Machine-learning estimates, not calculations

formula; method; remark; work of separation [J/m²]
film of HoMg(110) on NdRhO3(100); ML-estimated r²SCAN+rVV10; this method failed a lab check: work of separation; 4.66
film of Ba3SnO(100) on ZrW2(110); ML-estimated r²SCAN+rVV10; -; 2.2